Calculated results with some random noise added

## α-quartz SiO₂, germanium-hafnium pair (Ge_Si–Hf_Si)
approximate HSE06 hybrid DFT results
binding energy (positive if they attract) (Fermi level at the valence band's top): 0.57 eV